Estimates, from a fitted model

Columns: ML-estimated band-gap energy [eV]; ML-estimated heat of formation [eV/at.]
Cs$_{2}$O$_{5}$ | 2.07 -0.85
W$_{3}$VCs$_{3}$O$_{13}$ | 2.69 -2.35
AsGeInSe | 0.81 -0.34
Ge$_{3}$O$_{5}$N$_{5}$F | 4.40 -0.74
Pb0.84Sr0.16S | 1.16 -0.80
Zn$_{0.74}$Fe$_{0.26}$O | 2.84 -1.72
Pna21 RbGeAs3O7 | 3.99 -1.63
Mo$_{2}$CoLa$_{6}$O$_{14}$ | 1.32 -3.16